Approximate values from a learned model for materials that may not exist (not first-principles results)

When MoCs2Cl4O14 in C2/c is calculated with ML-r²SCAN, the estimated band gap is 2.73 eV.
When the O self-interstitial in H3O5LiW in Pna21 is calculated with ML-r2SCAN with HSE06 band edges (remark: further charges may be stable), the transition level above valence band (+1/0) is 1.82 eV.
We ran ML-r2SCAN+rVV10 on monolayer GaTe on a Ti(10-11) electrode and found that its unrelaxed work of separation is 3.16 J/m².
We ran ML-r2SCAN+rVV10 on Cu(001)/Al-terminated aluminium diboride-structured AlB2(0001) (remark: this method failed a lab check) and found that its work of separation is 3.20 J/m².
We ran ML-r²SCAN on SiO2/HfO2 (amorphous, oxide dipole layer with Ti/Eu = 75/25) (remark: a learned potential made the glass; this method failed a lab check; the HfO2 is largely crystalline) and found that its threshold shift is -0.143 V.
When a PdH contact on AlGaSb2(110) is calculated with ML-r2SCAN with HSE06 band edges (remark: this method failed a lab check), the electron barrier is 0.44 eV.
When CuNi3Au2Si4 in P-4m2 is calculated with ML-r²SCAN, the shear modulus is 47.0 GPa.
When LiInZrBr6 in Pmm2 is calculated with ML-r2SCAN+rVV10, the electron effective mass is 2.35 electron masses.
We ran ML-r2SCAN+U on Cr3(AsO4)2 in P-43m (remark: without LO-TO splitting) and found that its highest zone-center phonon is 841 cm⁻¹.
We ran ML-r2SCAN with hybrid band edges on the BTbO3/InAs heterojunction (remark: a learned potential made the glass; this method failed a lab check; 4f levels left out) and found that its electron barrier is 4.11 eV.
We ran ML-r2SCAN+rVV10 with HSE06 band edges on monolayer MoSe2 on a Bi(0001) electrode (remark: this method failed a lab check) and found that its electron barrier is 0.30 eV.
When RbNpS2O8 in P21/c is calculated with ML-r²SCAN, the bulk modulus is 35.8 GPa.
When melt-quenched amorphous Si–N–O–H (18 at.% Si, 14 at.% N, 10 at.% O and 58 at.% H, ρ = 2.102 g/cm³) is calculated with ML-r2SCAN+rVV10 (remark: a learned potential made the glass), the formation energy is -0.72 eV/atom.
When Ru2CaO5 in Immm is calculated with ML-r²SCAN, the shear modulus is 63 GPa.
We ran ML-r²SCAN on the S–Te antisite pair in ordered MgTe0.2S0.8 in I4/mmm (charge: 0) and found that its energy to exchange two nearby atoms is -0.37 eV.
We ran ML-r2SCAN+rVV10 with HSE06 band edges on K(110)/rock salt-structured LiCl(001) and found that its electron barrier is 1.73 eV.
When K(110) on LiTaO3(11−20) (lithium niobate structure) is calculated with ML-r2SCAN+rVV10 (remark: this method failed a lab check), the work of separation is 0.67 J/m².
We ran ML-HSE06 on ScLuSe2Br2 in Pmm2 and found that its estimated band gap is 2.60 eV.
When a ScRu contact on 3C-SiC(100) is calculated with ML-r2SCAN with HSE06 band edges (remark: this method failed a lab check), the electron barrier is 0.39 eV.
We ran ML-r2SCAN+rVV10 on SnSc2Cs2S6 in C2/m (remark: without LO-TO splitting) and found that its highest zone-center phonon is 338 cm⁻¹.
We ran ML-r²SCAN on Zn3AuTi4 in Pmma and found that its estimated band gap is 0.00 eV.
When Pt(111) on Na2O(110) (antifluorite structure) is calculated with ML-r2SCAN+rVV10 with HSE06 band edges, the electron barrier is 1.41 eV.
We ran ML-r2SCAN+U on CoTeSb2O8 in P21/m and found that its hole mass is 5.2 m_e.
When the interface of AlGaN (Al content 37.5%) with InGaN (In content 25%), coherently strained to (0001)-oriented GaN is calculated with ML-HSE06+SOC (remark: this method failed a lab check), the hole barrier from the first layer into the second is -0.53 eV.
We ran ML-r2SCAN+rVV10 on monolayer Bi2Te3 on Tl(0001) and found that its unrelaxed work of separation is 0.49 J/m².
When amorphous Hf59H41 oxide is calculated with ML-r2SCAN+rVV10 (remark: a learned potential made the glass), the Young's modulus is 127 GPa.
We ran ML-r²SCAN on the (211) surface of La2GaGe3 in Pnma and found that its work function is 3.58 eV.
When the (0001) surface of Ga2As2S5 in P-3m1 is calculated with ML-rev-vdW-DF2, the work function is 5.28 eV.
When MgTb2BaO5 in Pnma (calculated at 300 K) is calculated with ML-r²SCAN, the isotopically pure lattice thermal conductivity is 3.7 W/(m K).
We ran ML-HSE06 on melt-quenched amorphous Si-Al-Sr-O-N (cation ratio Si:Al:Sr = 50:40:10, N/(N+O) = 0.3) (remark: a learned potential made the glass) and found that its estimated gap with tail states is 4.40 eV.
When β-AlGaO3/β-Al1.5Ga0.5O3 on β-Al0.5In0.25Ga1.25O3(001) is calculated with an ML model of a dielectric-dependent hybrid+SOC (remark: this method failed a lab check), the electron barrier from the first layer into the second is 0.36 eV.
When V(110)/ζ-Fe2N-structured Mo2C(101) is calculated with ML-r2SCAN+rVV10 (remark: this method failed a lab check), the work of separation is 5.22 J/m².